compound & theory & remark & Young's modulus [GPa] \\
\hline
glassy Zr$_{29.1}$Hf$_{3.4}$Ba$_{1.4}$O$_{66.2}$ & ML-r2SCAN+rVV10 & a learned potential made the glass & 134 \\
glassy Hf$_{15.7}$Al$_{8.7}$Si$_{6.6}$Zr$_{3.8}$O$_{65.2}$ & ML-r2SCAN+rVV10 & a learned potential made the glass & 129 \\
glassy Si$_{19.6}$Al$_{10.7}$P$_{4.1}$O$_{65.6}$ & ML-r2SCAN+rVV10 & a learned potential made the glass & 72 \\
glassy Y$_{23.5}$Si$_{5.7}$Hf$_{4.6}$La$_{4.2}$O$_{62}$ & ML-r2SCAN+rVV10 & a learned potential made the glass & 107 \\
melt-quenched amorphous ZrYAl (atomic ratio Zr:Y:Al = 66:23:11) & ML-r2SCAN & a learned potential made the glass; the modulus is about 15% above a fully relaxed glass's & 62 \\
amorphous Cu82Si15Fe3 & ML-r2SCAN & a learned potential made the glass; the modulus is about 15% above a fully relaxed glass's & 98 \\
a-B$_{2}$O$_{3}$-GeO$_{2}$-TiO$_{2}$ (molar ratio 43.9:50.4:5.8) & ML-r2SCAN+rVV10 & a learned potential made the glass & 32.3 \\
glassy Si$_{28}$Ca$_{10.9}$O$_{49.5}$N$_{11.6}$ & ML-r2SCAN+rVV10 & a learned potential made the glass & 88 \\